Neural-network predictions for possibly hypothetical materials:

Formula & Symmetry & System & Theory & Remark & Result \\
\hline
trigonal tantalum tungsten selenide TaWSe4 & #156 & Se diffusing interstitially, path: the easiest & ML-r2SCAN on a learned potential's paths & - & migration barrier 0.33 eV \\
InAs0.125P0.875/AlAs on GaAs(001) & - & - & ML-HSE06 with spin–orbit coupling & this method failed a lab check & valence band lineup (InAs0.125P0.875 measured from AlAs) 0.35 eV \\
monoclinic Zn2Cu5AgPd3Rh9 & #8 & - & ML-DFT-r2SCAN & - & formation energy -0.04 eV atom⁻¹ \\
R-3c Al2O3(0001) on P-3m1 SrMg2Bi2(0001) & - & - & ML-r2SCAN+rVV10 with HSE06 band edges & - & valence band lineup (Al2O3 measured from SrMg2Bi2) -5.15 eV \\